1. amorphous HfSiO4/crystalline V3Nb interface: ML-DFT-r2SCAN (remark: a learned potential made the glass) unrelaxed work of separation 2.79 J/m²
2. amorphous HfO2/PbV interface: ML-DFT-r2SCAN (remark: a learned potential made the glass) unrelaxed work of separation 0.45 J/m²
3. amorphous SiO2/crystalline MoAlN2 interface: ML-DFT-r2SCAN (remark: a learned potential made the glass) unrelaxed work of separation 1.42 J/m²
4. amorphous Al2O3/Ni3Ga interface, with 4.5 O/nm² at the interface: ML-DFT-r2SCAN (remark: a learned potential made the glass) unrelaxed work of separation 2.20 J/m²
5. amorphous SiO2/Mn3Ru interface: ML-DFT-r2SCAN (remark: a learned potential made the glass) unrelaxed work of separation 1.11 J/m²
6. amorphous ZrO2/TaTl interface: ML-DFT-r2SCAN (remark: a learned potential made the glass) unrelaxed work of separation 0.61 J/m²
7. amorphous ZrO2/AgTc interface: ML-DFT-r2SCAN (remark: a learned potential made the glass) unrelaxed work of separation 0.63 J/m²
8. amorphous SiO2/Lu3Bi interface: ML-DFT-r2SCAN (remark: a learned potential made the glass) unrelaxed work of separation 2.04 J/m²
9. amorphous ZrO2/crystalline Ir3Cu interface, with 4.5 O/nm² at the interface: ML-DFT-r2SCAN (remark: a learned potential made the glass) unrelaxed work of separation 1.90 J/m²
10. amorphous SiO2/largely disordered LuPt interface: ML-DFT-r2SCAN (remark: a learned potential made the glass) unrelaxed work of separation 2.66 J/m²
11. amorphous ZrO2/Co3Ir interface: ML-DFT-r2SCAN (remark: a learned potential made the glass) unrelaxed work of separation 2.12 J/m²
12. amorphous Al2O3/Mg3Sr interface: ML-DFT-r2SCAN (remark: a learned potential made the glass) unrelaxed work of separation 1.88 J/m²